Ti2NbCN2 (P63mc) / ML-r²SCAN / heat of formation: -1.5 eV per atom
ZrC(100) on CoSi2(111) / ML-r2SCAN+rVV10 (remark: this method failed a lab check) / work of interfacial separation: 2.5 J/m2
RbK2GdNb2O8 (P-3m1) / ML-HSE06 / estimated electronic band gap: 5.8 eV
Y7TmBi8O28 (C2/m) / ML-HSE06 (remark: 4f levels left out) / estimated electronic band gap: 1.2 eV
Pt6Si5(001) on NiSi(111) / ML-r2SCAN+rVV10 (remark: this method failed a lab check) / work of interfacial separation: 3.5 J/m2
As2O5(101) on BP(110) / ML-r2SCAN+rVV10 (remark: this method failed a lab check) / work of interfacial separation: 1.8 J/m2
C12H17PS (P2/c) / ML-r2SCAN+rVV10 (remark: without LO-TO splitting) / highest Γ-point phonon frequency: 3171 cm^-1
BaGeTeO6 (P-31c) / ML-HSE06 / ε_inf: 3.1